Surrogate-model predictions

When a gallium–oxygen defect pair (Ga_Zr–O_i) in monoclinic zirconium dioxide (space group P21/c) is calculated with estimated hybrid DFT (HSE06), the pair binding energy for Ga_Zr′ + O_i′′ ⇌ (Ga_Zr-O_i)′′′ (> 0 is attractive) is 0.01 eV.
We ran ML-predicted hybrid DFT (HSE06) on a tin–chromium defect pair (Sn_Hf–Cr_i) in hafnia (space group Pca21) and found that its pair binding energy for Sn_Hf′′ + Cr_i′ ⇌ (Sn_Hf-Cr_i)′′′ (> 0 is attractive) is 0.34 eV.
We ran ML-estimated DFT (r2SCAN) on antimony interstitial migration in cadmium telluride (net charge +5) and found that its migration barrier is 1.54 eV.
We ran ML-hybrid DFT (HSE06) on a titanium–chlorine defect pair (Ti_La–Cl_i) in hexagonal lanthana (space group P-3m1) and found that its pair binding energy for Ti_La× + Cl_i′ ⇌ (Ti_La-Cl_i)′ (> 0 is attractive) is 0.68 eV.
When N on O's site next to S on O's site in alpha-Al2O3 (space group R-3c) is calculated with ML-estimated hybrid DFT (HSE06), the pair binding energy for N_O× + S_O•• ⇌ (N_O-S_O)•• (> 0 is attractive) is 1.77 eV.
When a scandium–tin defect pair (Sc_Al–Sn_Al) in aluminum nitride is calculated with surrogate hybrid DFT (HSE06), the pair binding energy for Sc_Al× + Sn_Al• ⇌ (Sc_Al-Sn_Al)• (> 0 is attractive) is -0.02 eV.
When a magnesium–tungsten defect pair (Mg_Ga–W_Ga) in gallium(III) nitride is calculated with ML-estimated hybrid DFT (HSE06), the pair binding energy for neutral pair from neutral constituents (> 0 is attractive) is 3.34 eV.
We ran ML-predicted hybrid DFT (HSE06) on nickel interstitial migration in diamond-cubic carbon (space group Fd-3m) (singly positive) and found that its migration barrier is 0.49 eV.
We ran ML-estimated DFT (r2SCAN) on Hf migration by the interstitial mechanism in Ga2O3 (space group C2/m) (β-phase, charge +2) and found that its migration barrier is 1.87 eV.
When hafnium interstitial migration in tetragonal stannous oxide (space group P4/nmm) (net charge +4) is calculated with ML-predicted DFT (r2SCAN), the migration barrier is 1.21 eV.
When a silicon–manganese defect pair (Si_N–Mn_i) in β-silicon nitride is calculated with ML-hybrid DFT (HSE06), the pair binding energy for neutral pair from neutral constituents (> 0 is attractive) is 2.66 eV.
When Ge on Ga's site next to interstitial N in zinc-blende GaAs (space group F-43m) is calculated with surrogate hybrid DFT (HSE06), the pair binding energy for Ge_Ga• + N_i′ ⇌ (Ge_Ga-N_i)× (> 0 is attractive) is 0.65 eV.
We ran ML-estimated hybrid DFT (HSE06) on an antimony–zinc defect pair (Sb_Hf–Zn_Hf) in ordered Hf0.5Zr0.5O2 (space group Pc) (an ordered alloy) (remark: shallow levels aren't counted) and found that its (1+/0) donor level above the valence band is 0.97 eV.
When a carbon–calcium defect pair (C_Si–Ca_Si) in quartz (silicon dioxide) (space group P3221) is calculated with estimated hybrid DFT (HSE06), the pair binding energy for C_Si× + Ca_Si′ ⇌ (C_Si-Ca_Si)′ (> 0 is attractive) is 1.54 eV.
We ran surrogate hybrid DFT (HSE06) on a palladium–lithium defect pair (Pd_Si–Li_i) in silicon and found that its pair binding energy for neutral pair from neutral constituents (> 0 is attractive) is 0.97 eV.
When a lutetium–selenium defect pair (Lu_In–Se_O) in cubic indium(III) oxide is calculated with ML-predicted hybrid DFT (HSE06), the pair binding energy for Lu_In× + Se_O•• ⇌ (Lu_In-Se_O)•• (> 0 is attractive) is 0.04 eV.